Neural-network predictions for materials that may not exist (not calculations):

Calculations on Ba₂Ni₇F₁₈ (P1̄) with ML-r2SCAN + SOC yield a valence-band spin-splitting constant of 0.0000 eV Å.

Calculations on SrMg₂As₂ (P3̄m1) with ML-r2SCAN + SOC yield a valence-band spin-splitting constant of 0.0000 eV Å.

Calculations on LiIn₂S₃I (Cm) with ML-r2SCAN + SOC yield a valence-band spin-splitting constant of 0.1230 eV Å.

Calculations on K₂MgSnS₄ (I4̄) with ML-r2SCAN + SOC yield a valence-band spin-splitting constant of 0.0788 eV Å.

With ML-r2SCAN + SOC, we obtain for Zn₂Ca(CO₃)₂ (R3̄m) a valence-band spin-splitting constant of 0.0000 eV Å.

With ML-r2SCAN + SOC, we obtain for Rb₄BaNi₂H₁₀ (R3) a valence-band spin-splitting constant of 0.0825 eV Å.

Calculations on C₂₀H₁₆N₆O₈S₂ (P1̄) with ML-r2SCAN + SOC yield a valence-band spin-splitting constant of 0.0000 eV Å.

With ML-r2SCAN + SOC, we obtain for NaNbCu4Se6 (P21/m) a valence-band spin-splitting constant of 0.0000 eV Å.

Calculations on Rb2Cr4O13 (P21/c) with ML-r2SCAN + SOC yield a valence-band spin-splitting constant of 0.0000 eV Å.

With ML-r2SCAN + SOC, we obtain for SiH₄LiN₃ (P2₁/c) a valence-band spin-splitting constant of 0.0000 eV Å.

Calculations on SrB₂S₄ (R3̄) with ML-r2SCAN + SOC yield a valence-band spin-splitting constant of 0.0000 eV Å.

Calculations on Cs5Rb3F8 (R-3m) with ML-r2SCAN + SOC yield a valence-band spin-splitting constant of 0.0000 eV Å.

Calculations on LuNa2NpO5 (Immm) with ML-r2SCAN + SOC yield a valence-band spin-splitting constant of 0.0000 eV Å.

With ML-r2SCAN + SOC, we obtain for K₂SrTa₂O₇ (Cc) a valence-band spin-splitting constant of 0.0798 eV Å.

Calculations on MgTi₂V₄B₂O₁₈ (P1̄) with ML-r2SCAN + SOC yield a valence-band spin-splitting constant of 0.0000 eV Å.

Calculations on mercury gallium telluride (I4̄) with ML-r2SCAN + SOC yield a valence-band spin-splitting constant of 0.1473 eV Å.

Calculations on Ba₆Sr₄Ca₂Se₃S₉ (P3̄m1) with ML-r2SCAN + SOC yield a valence-band spin-splitting constant of 0.0000 eV Å.

Calculations on MnGa₂I₂Br₂ (C2/m) with ML-r2SCAN + SOC yield a valence-band spin-splitting constant of 0.0000 eV Å.

With ML-r2SCAN + SOC, we obtain for La2HfO5 (Cmc21) a valence-band spin-splitting constant of 0.1530 eV Å.

Calculations on K2Na3P3O10 (C2/c) with ML-r2SCAN + SOC yield a valence-band spin-splitting constant of 0.0000 eV Å.

With ML-r2SCAN + SOC, we obtain for Pb₃O(OH)₂Br₂ (C2/m) a valence-band spin-splitting constant of 0.0000 eV Å.

With ML-r2SCAN + SOC, we obtain for Li2Ba2SbAs (P-6m2) a valence-band spin-splitting constant of 0.1092 eV Å.

With ML-r2SCAN + SOC, we obtain for FrAgAc₂F₈ (P2/m) a valence-band spin-splitting constant of 0.0000 eV Å.

Calculations on Sr₂CaO₂F₂ (I4/mmm) with ML-r2SCAN + SOC yield a valence-band spin-splitting constant of 0.0000 eV Å.

With ML-r2SCAN + SOC, we obtain for MgDyO(BO3) (Pnma) a valence-band spin-splitting constant of 0.0000 eV Å.

With ML-r2SCAN + SOC, we obtain for Tl₃GeSe₃ (C2/m) a valence-band spin-splitting constant of 0.0000 eV Å.

With ML-r2SCAN + SOC, we obtain for NASICON-type RbZr₂(AsO₄)₃ a valence-band spin-splitting constant of 0.0000 eV Å.

With ML-r2SCAN + SOC, we obtain for C₈H₁₃F₂N₃O₃S (P2₁) a valence-band spin-splitting constant of 0.0191 eV Å.

With ML-r2SCAN + SOC, we obtain for Sr₃SmRhO₆ (R3̄c) a valence-band spin-splitting constant of 0.0000 eV Å.

With ML-r2SCAN + SOC, we obtain for SbBiP₁₄ (P6̄2m) a valence-band spin-splitting constant of 0.0932 eV Å.

With ML-r2SCAN + SOC, we obtain for NaCaRhCl6 (Imma) a valence-band spin-splitting constant of 0.0000 eV Å.

With ML-r2SCAN + SOC, we obtain for Se₁₁H₁₄ClBiO₂ (P1̄) a valence-band spin-splitting constant of 0.0000 eV Å.